At room temperature, LiGa0.73In0.27Te2 has an ML-estimated band gap of 1.77 eV.
At room temperature, NaY3Br2O4 has an ML-estimated band gap of 7.11 eV.